| Formula | Symmetry | Theory | Lattice vibrational free energy at 200 K [meV/atom] |
|---|---|---|---|
| Zn-Co-Ir-Ru compound ZnCo₇IrRu₇ | Imm2 | ML-r²SCAN | 15.1 |